Zn₃AlW₄ (P6₃/mmc, #194)
functional: ML-r2SCAN
imaginary part of the interband dielectric function at 1.25 eV: 30.5

Au₆MgY₅ (Immm, #71)
functional: ML-r2SCAN
imaginary part of the interband dielectric function at 1.25 eV: 13.8